{"compound": "Pbcm TlF (100) contacted by Fm-3m Ag (100)", "method": "ML-r2SCAN+rVV10 with HSE06 band edges", "remark": "this method failed a lab check", "n-type barrier height [eV]": 0.9}
{"compound": "Cr2CoGe", "space_group": "Imm2", "system": "Co and Cr on each other's sites, charge: 0", "method": "ML-r²SCAN", "defect formation energy E_form of a closely spaced antisite pair [eV]": 0.2}